Calculated results with some random noise added

Task: estimate the approximate HSE06 result for a nearest-neighbor pair of a vacancy on the Ga site and C in place of one N atom in wurtzite GaN [P63mc] (remark: C_N–v_Ga(0) can rearrange into a lower defect; C_N–v_Ga can rearrange into a lower defect).
Answer: binding energy with pair and constituents neutral 2.53 eV

Task: estimate the approximate HSE06 result for C on Al's site next to Ca on Al's site in α-Al2O3 (remark: C_Al–Ca_Al(-6) can rearrange into a lower defect; C_Al–Ca_Al(-6) has rearranged away from the named sites; the host may rearrange around C_Al–Ca_Al(-6); C_Al–Ca_Al(-6) may not be converged; the host may rearrange around C_Al(-3)).
Answer: fixed-charge binding energy for C_Al(-3) + Ca_Al(-1) + 2 e⁻ → C_Al–Ca_Al(-6) 0.44 eV

Q: What does approximate HSE06 give for Zr in place of one Hf atom next to a F_i interstitial in monoclinic HfO2 (remark: the host may rearrange around Zr_Hf–F_i(0); Zr_Hf–F_i can rearrange into a lower defect)?
A: The charge transition level (0/-1) below the conduction band minimum is 5 eV.

Q: What does approximate HSE06 give for magnesium substituting for gallium paired with substitutional tin on the gallium sublattice in ZB GaAs?
A: The stabilization energy of the pair in Mg_Ga(-1) + Sn_Ga(+1) → Mg_Ga–Sn_Ga(0) is 0.9 eV.